formula, space group, system, functional, remark, result
LaYZr2Ti2Re12, "P6_3/mmc, no. 194", -, ML-r2SCAN, -, shear modulus 62 GPa
amorphous Hf66B19Zr15 oxide, -, -, ML-r²SCAN+rVV10, a learned potential made the glass, formation energy -3.53 eV/atom
InPS4, "Cmcm, no. 63", hydrogen interstitial, ML-r²SCAN with HSE06 band edges, further charges may be stable, transition level above valence band (+1/0) 1.89 eV
Mn2Zn2CoW7, "Amm2, no. 38", -, ML-r2SCAN, -, plasma frequency 2.68 eV
AgInO2, R-3m, interstitial O, ML-HSE06, further charges may be stable, transition level above valence band (+1/0) 0.50 eV
a-La0.45Zr0.39W0.09Mg0.07O1.795, -, -, ML-r2SCAN, a learned potential made the glass, static dielectric constant 23.1
AuAlZnTe4, I-4, -, ML-r2SCAN, -, formation energy -0.30 eV per atom
monolayer WSe2 supported on Pt(100), -, -, ML-r²SCAN+rVV10, -, unrelaxed work of separation 1.27 J/m²